Formula & Method & Remark & Work of separation [J/m^2] \\
\hline
BaTiO$_3$ (11$\bar{2}$0) (R3m)/Ru (0001) (P6$_3$/mmc) & ML-r²SCAN+rVV10 & this method failed a lab check & 1.67 \\
ThN (100) (Fm$\bar{3}$m)/BaMoO$_3$ (100) (Pm$\bar{3}$m) & ML-r²SCAN+rVV10 & this method failed a lab check & 2.68 \\